Estimated by a model fitted to DFT

Compound  Functional  Work of separation [J/m²]
cubic SrTl (110) on top of hexagonal TaSi2 (10-10)  ML-estimated r²SCAN+rVV10  1.91
α-Al (110) on top of hexagonal Ho (10-10)  ML-estimated r²SCAN+rVV10  2.68